Machine-learning estimates, not calculations

monoclinic HfO2 (space group P21/c), interstitial H next to interstitial Li
functional: ML-predicted HSE06
binding energy (positive if they attract) (H_i(-1) + Li_i(-1) → H_i–Li_i(-2)): 0.06 eV